Neural-network predictions for known or invented materials:

formula; space group; case; method; VBM depth below vacuum [eV]
Li₂MoO₃(TeO₃); P2₁/c; (10-2) surface plane; ML-DFT (r2SCAN); 6.78
Cs₃W₂N₅; P-3m1; (01-13) surface plane; ML-DFT (r2SCAN); 2.99
bismuth(III) oxide (Bi₂O₃); C2/m; (20-1) surface plane; ML-r2SCAN+rVV10; 5.29
Sr₃O(CO₄); I4/mcm; (112) surface plane; ML-DFT (r2SCAN); 3.27
vivianite-type Ni₃(PO₄)₂·8H₂O; -; (10-1) surface plane; ML-r2SCAN+U+rVV10; 6.15
Ca3Ta4O12F2; C2/c; (110) surface; ML-DFT (r2SCAN); 7.20
ZnHAsSO₆; P2₁; (001) surface plane; ML-r2SCAN+rVV10; 7.63
Al2ZnCdSb2Te2; P63/mmc; (11-20) surface; ML-r2SCAN+rVV10; 5.13
RbGaAl2SnAs4; P63mc; (21-30) surface; ML-r2SCAN+rVV10; 4.29
Li₂CuF₅; C2/c; (100) surface plane; ML-r2SCAN+U; 8.52
Na2PtO2; Immm; (103) surface; ML-DFT (r2SCAN); 3.17
Ba₂Zn₃O₅; Immm; (010) surface plane; ML-DFT (r2SCAN); 4.19
SrLu2F8; C2/m; (20-1) surface; ML-DFT (r2SCAN); 8.98
TaSOF7; Pnma; (100) surface; ML-r2SCAN+rVV10; 9.39
Ca₂InF₇; P2₁/c; (001) surface plane; ML-DFT (r2SCAN); 8.24
BaCa₂ZnS₄; Cmcm; (132) surface plane; ML-DFT (r2SCAN); 4.89
Cs₂MgCd₂O₄; P2₁; (001) surface plane; ML-r2SCAN+rVV10; 2.61
YAuO₃; Ibca; (012) surface plane; ML-r2SCAN+U; 5.86
Ca₂MgTi₂Se₆; R-3m; (10-14) surface plane; ML-DFT (r2SCAN); 4.24
ZnFeGeBN₄; Pc; (100) surface plane; ML-DFT (r2SCAN); 5.08
tetragonal tantalum oxyphosphate; -; (001) surface plane; ML-r2SCAN+rVV10; 9.32
NaTaN₂; R-3m; (01-12) surface plane; ML-DFT (r2SCAN); 4.25
calcium magnesium nitride (CaMg₂N₂); P-3m1; (10-12) surface plane; ML-DFT (r2SCAN); 3.20
lead diselenide (PbSe₂); Pa-3; (100) surface plane; ML-r2SCAN+rVV10; 4.41